Rough figures, taken from calculations and perturbed at random.

Q: What is the approximate HSE06 hybrid DFT binding energy (positive if they attract) (between neutral defects) for a tin dopant on a gallium site adjacent to an oxygen dopant on a nitrogen site in wurtzite GaN (P63mc, #186)? A: 0.95 eV.
This section concerns Cl on O's site next to Nb on Zr's site in monoclinic ZrO2 (P21/c), whose binding energy (positive if they attract) (between neutral defects) in approximate HSE06 hybrid DFT is about 0.71 eV.
At the approximate HSE06 hybrid DFT level, the binding energy (positive if they attract) (between neutral defects) for a selenium dopant on an arsenic site adjacent to arsenic on the gallium site in zinc blende GaAs is 0.4 eV.
The short answer is that the approximate HSE06 hybrid DFT binding energy (positive if they attract) (between neutral defects) for a lithium dopant on an aluminum site adjacent to a lithium dopant on an aluminum site in 2H-AlN (remark: the host may rearrange around Li_Al–Li_Al(0); Li_Al–Li_Al can rearrange into a lower defect) is about 0.4 eV.
If you need the binding energy (positive if they attract) (between neutral defects) for Te on Si's site next to Te on Si's site in diamond cubic Si (Fd-3m), approximate HSE06 hybrid DFT gives 1.16 eV.
For a system consisting of a hydrogen interstitial adjacent to a lanthanum dopant on a hafnium site in zircon-type HfSiO4, the approximate HSE06 hybrid DFT binding energy (positive if they attract) (between neutral defects) is about 6.20 eV.
